This document contains no calculations or measurements, only machine-learned estimates of what each named method would give. Some random noise has been added.

Within estimated r²SCAN, the best-site segregation energy (interface minus semiconductor interior) for the BaGe$_6$/Si(100) interface with the magnesium-on-Si substitution (remark: an idealized interface) comes to about -2.61 eV.
Here the pair binding energy for neutral defects (positive means attraction) for the Mn_Al–C_N complex in AlN (aluminum nitride) is given by estimated HSE06 as 2.3 eV.
The estimated r²SCAN number for the best-site segregation energy (interface minus semiconductor interior) of Lu$_5$Si$_3$ on Si(100) with substitutional carbon on the Si site at the interface (remark: an idealized interface) is -1.1 eV.
We report the estimated r²SCAN interfacial segregation energy (energy at the preferred interface site, taking the semiconductor interior as zero) for interstitial niobium placed at the MgIn-on-Si(100) interface (remark: an idealized interface) as -1.2 eV.
